Estimated by a model fitted to DFT

Q: What does ML-r²SCAN+rVV10 give for I4/mmm Gd2BiO2(001) on P6/mmm ThNi2(10-11)?
A: The work of separation is 2.38 J/m².